At the ML-r²SCAN+rVV10 with HSE06 band edges level, the FeF2(001)/hexagonal BN(0001) interface shows a band offset VBM(FeF2) − VBM(BN) of 1.50 eV.